A fitted model's guesses for known or invented materials (not simulated directly):

With ML-DFT (PBEsol), we obtain for Sr3Nb2As4 in P2_1/c a shear elastic modulus of 31.6 GPa.
With ML-r2SCAN+rVV10 with HSE06 band edges, we obtain for a ThN(100) contact to rhombohedral Al2O3(11-23) (remark: this method failed a lab check) a Φ_Bn of 2.89 eV.
Calculations on SrCuMn2O5 in P2_1/m with ML-r2SCAN+U yield a predicted band gap E_g of 1.13 eV.
With ML-r2SCAN with hybrid band edges, we obtain for an a-ZnO/4H-SiC gate stack (remark: a learned potential made the glass; this method failed a lab check) a conduction band offset (insulator relative to the semiconductor) of -1.85 eV.
Calculations on P63/mmc Ti3SiC2(0001) on P31c Ge3N4(10-10) with ML-r2SCAN+rVV10 (remark: this method failed a lab check) yield a work of separation per unit area of 4.36 J/m2.
Calculations on a NbRu(101) contact to MoSe2(0001) with ML-r2SCAN+rVV10 with HSE06 band edges (remark: this method failed a lab check) yield a Φ_Bn of 0.56 eV.
Calculations on In0.51Si0.23Sn0.21Ga0.05Ox glass with ML-r2SCAN+rVV10 (remark: a learned potential made the glass) yield a formation energy per atom of -2.07 eV atom⁻¹.
With ML-HSE06 hybrid DFT, we obtain for an Al-on-C antisite defect (Al_{C}) in YAl3C3 in P6_3/mmc (remark: further charges may be stable) an acceptor ionization energy (0/1-) of 0.63 eV.
With ML-r2SCAN with HSE06's shift, we obtain for silicon zirconium boron oxynitride glass (Si0.91Zr0.05B0.04O0.99N0.66) (remark: a learned potential made the glass; this method failed a lab check) a predicted E_Tauc of 4.23 eV.
Calculations on Zr3Zn9PbS16 in Pmc2_1 with ML-r2SCAN+rVV10 yield an effective mass of holes of 1.23 mₑ.
Calculations on a neutral Cr vacancy in LaCrP in Pnma (Cr-rich) with ML-r2SCAN meta-GGA yield a formation energy of 0.51 eV.
With ML-HSE06 hybrid DFT, we obtain for Ag on the Zn site (Ag_{Zn}) in Zn2GeSiP4 in I-4 (remark: further charges may be stable) a (1+/0) defect level above the top of the valence band of 0.03 eV.